A fitted model's guesses for known or invented materials:

With ML-r2SCAN+rVV10, we obtain for RbNaPdCl6 (P312) an effective mass of a hole (m*h) of 11.5 m0.

Calculations on CuMnV4O12 (copper manganese vanadium oxide) (#5) with ML-r2SCAN+U yield an effective mass of a hole (m*h) of 11.2 m0.

With ML-r2SCAN+rVV10, we obtain for C14H16N2O (P1) an effective mass of a hole (m*h) of 8.6 m0.

Calculations on Zn5Se4S (P3m1) with ML-HSE06 with spin-orbit coupling where it matters, averaged at 300 K, over all directions yield an avg. mh* at the HSE06 level of 0.83 m0.